compound & method & remark & estimated Tauc bandgap Eg [eV] \\
\hline
amorphous Si67Al26Pb7 oxynitride with 36% N & ML-r2SCAN with HSE06's shift & a learned potential made the glass; this method failed a lab check & 4.61 \\
amorphous Si63Sc37 oxynitride with 24% N & ML-r2SCAN with HSE06's shift & a learned potential made the glass; this method failed a lab check & 4.81 \\
glassy Ge–Sb–Te–Se (6 at.% Ge, 15 at.% Sb, 11 at.% Te and 68 at.% Se) & ML-r2SCAN with HSE06's shift & a learned potential made the glass; this method failed a lab check & 1.16 \\
glassy tantalum boron oxide (B/(Ta+B) = 0.1) & ML-r2SCAN with HSE06's shift & a learned potential made the glass; this method failed a lab check & 4.70 \\
glassy HfAlON (23.2 at.% Hf, 14.9 at.% Al, 48.3 at.% O and 13.6 at.% N) & ML-r2SCAN with HSE06's shift & a learned potential made the glass; this method failed a lab check & 4.12 \\
amorphous Ti46Zr43Nb11 oxide & ML-r2SCAN with HSE06's shift & a learned potential made the glass; this method failed a lab check & 4.19 \\
amorphous Ag4Se78S18 & ML-r2SCAN with HSE06's shift & a learned potential made the glass; this method failed a lab check & 1.26 \\
amorphous Si67Ti33 oxide & ML-r2SCAN with HSE06's shift & a learned potential made the glass; this method failed a lab check & 4.78 \\
glassy W–Sb–Se (49 at.% W, 28 at.% Sb and 23 at.% Se) & ML-r2SCAN with HSE06's shift & a learned potential made the glass; this method failed a lab check & 1.74 \\
glassy yttrium strontium niobium silicon oxide (Sr/(Y+Sr+Nb+Si) = 0.33, Nb/(Y+Sr+Nb+Si) = 0.18, Si/(Y+Sr+Nb+Si) = 0.08) & ML-r2SCAN with HSE06's shift & a learned potential made the glass; this method failed a lab check & 4.72 \\
glassy ZrHfON (21.2 at.% Zr, 16.6 at.% Hf, 35.5 at.% O and 26.7 at.% N) & ML-r2SCAN with HSE06's shift & a learned potential made the glass; this method failed a lab check & 3.17 \\
amorphous Hf54Zr36Pb10 oxide & ML-r2SCAN with HSE06's shift & a learned potential made the glass; this method failed a lab check & 4.57 \\
glassy aluminum hafnium yttrium oxide (Hf/(Al+Hf+Y) = 0.25, Y/(Al+Hf+Y) = 0.06) & ML-r2SCAN with HSE06's shift & a learned potential made the glass; this method failed a lab check & 5.88 \\
glassy SiLaHfON (28.1 at.% Si, 9.9 at.% La, 3.3 at.% Hf, 20.5 at.% O and 38.1 at.% N) & ML-r2SCAN with HSE06's shift & a learned potential made the glass; this method failed a lab check & 4.03 \\
amorphous Ta48Ge28Pb24 oxide & ML-r2SCAN with HSE06's shift & a learned potential made the glass; this method failed a lab check & 4.46 \\
glassy tantalum gallium titanium silicon oxide (Ga/(Ta+Ga+Ti+Si) = 0.26, Ti/(Ta+Ga+Ti+Si) = 0.22, Si/(Ta+Ga+Ti+Si) = 0.13) & ML-r2SCAN with HSE06's shift & a learned potential made the glass; this method failed a lab check & 4.47 \\
amorphous Zr72La28 oxide & ML-r2SCAN with HSE06's shift & a learned potential made the glass; this method failed a lab check & 5.18 \\
amorphous Al48Zr39Ta13 oxide & ML-r2SCAN with HSE06's shift & a learned potential made the glass; this method failed a lab check & 5.12 \\
glassy zirconium tantalum silicon oxide (Ta/(Zr+Ta+Si) = 0.14, Si/(Zr+Ta+Si) = 0.08) & ML-r2SCAN with HSE06's shift & a learned potential made the glass; this method failed a lab check & 5.01 \\
glassy ZrNbON (22.9 at.% Zr, 10.8 at.% Nb, 53 at.% O and 13.3 at.% N) & ML-r2SCAN with HSE06's shift & a learned potential made the glass; this method failed a lab check & 3.45 \\
glassy silicon sodium zirconium oxide (Na/(Si+Na+Zr) = 0.41, Zr/(Si+Na+Zr) = 0.1) & ML-r2SCAN with HSE06's shift & a learned potential made the glass; this method failed a lab check & 5.77 \\
glassy zirconium silicon oxide (Zr0.65Si0.35O2) & ML-r2SCAN with HSE06's shift & a learned potential made the glass; this method failed a lab check & 5.37 \\
glassy SiHfCaON (23.6 at.% Si, 14 at.% Hf, 2.4 at.% Ca, 25.2 at.% O and 34.8 at.% N) & ML-r2SCAN with HSE06's shift & a learned potential made the glass; this method failed a lab check & 3.91 \\
glassy titanium phosphorus silicon oxide (P/(Ti+P+Si) = 0.3, Si/(Ti+P+Si) = 0.14) & ML-r2SCAN with HSE06's shift & a learned potential made the glass; this method failed a lab check & 4.25 \\